At the ML-r2SCAN level, Pt3Zn2 (space group P-3m1) shows a formation energy per atom of -0.46 eV/atom.
At the ML-r2SCAN+rVV10 level, the MgI₂(0001)/BaSnO₃(110) interface, lattice match 2 (remark: this method failed a lab check) shows an interfacial work of separation of 0.25 J m-2.
According to ML-r2SCAN+rVV10 with HSE06 band edges, KLaTe₂(10-14) on a monoclinic ZrO₂(11-1) substrate has a VBO (KLaTe₂ relative to ZrO₂) of 2.96 eV.
At the ML-PBEsol level, RuCu₂Al₄ (space group R-3m, rhombohedral) shows a shear elastic modulus of 82 GPa.